Estimates, from a fitted model

Each compound, then its ML-estimated refractive index n
Li2CaTi4Ge4O16: 2.14
NaCoAsO4: 1.70
cesium sodium iron chloride Cs3NaFeCl6: 1.63
Tl2Ge2(SO4)3: 1.75
Tutton salt Tl2NiS2O14H12: 1.61
F2 (P63/mmc): 1.41
Cr2O13Rb2W2: 2.01
calcium barium fluoride Ca0.9Ba0.1F2: 1.44